Q: What does ML-r2SCAN+rVV10 give for the (30-32) facet of ScGdTeO6 (No. 150)?
A: The surface energy is 1.5 J/m2.

Q: What does ML-r2SCAN with HSE06 band edges give for the CdSe(0001)–Pt2Ga3 interface (remark: this method failed a lab check)?
A: The electron barrier is 0.0 eV.